crystal & method & remark & electron Schottky barrier [eV] \\
\hline
Ga$_2$AsP(001)/GdB$_6$ interface & ML-r²SCAN with HSE06 band edges & this method failed a lab check; 4f levels left out & 0.7 \\
AlN(0001)/PdGa interface & ML-r²SCAN with HSE06 band edges & this method failed a lab check & 2.7 \\
PdSb2 on AlGaN2(0001) & ML-r²SCAN with HSE06 band edges & this method failed a lab check & 1.5 \\
Hf2Ga on O-terminated diamond(001) & ML-r²SCAN with HSE06 band edges & this method failed a lab check & 2.8 \\
ZrB2 on GaN(000-1) & ML-r²SCAN with HSE06 band edges & this method failed a lab check & -0.1 \\
4H-SiC(0001)/ScIr$_2$ interface & ML-r²SCAN with HSE06 band edges & this method failed a lab check & 1.4 \\
BP(001)/TaB interface & ML-r²SCAN with HSE06 band edges & this method failed a lab check & 1.2 \\
6H-SiC(0001)/Be interface & ML-r²SCAN with HSE06 band edges & this method failed a lab check & 0.6 \\
CuTe on GaN(000-1) & ML-r²SCAN with HSE06 band edges & this method failed a lab check & 2.0 \\
ZnS(110)/Mg$_2$Au interface & ML-r²SCAN with HSE06 band edges & this method failed a lab check & 1.2 \\
TaNi2Ga on AlGaN2(000-1) & ML-r²SCAN with HSE06 band edges & this method failed a lab check & 2.0 \\
Ta2B on AlGaN2(10-10) & ML-r²SCAN with HSE06 band edges & this method failed a lab check & 1.5 \\
ZnS(001)/CrB interface & ML-r²SCAN with HSE06 band edges & this method failed a lab check & 1.2 \\
diamond(100)/LaB$_6$ interface & ML-r²SCAN with HSE06 band edges & this method failed a lab check & 4.5 \\
AlN(0001)/MoN interface & ML-r²SCAN with HSE06 band edges & this method failed a lab check & 3.0 \\
β-Ga$_2$O$_3$(001)/La$_2$Ni$_3$ interface & ML-r²SCAN with HSE06 band edges & this method failed a lab check & -0.1 \\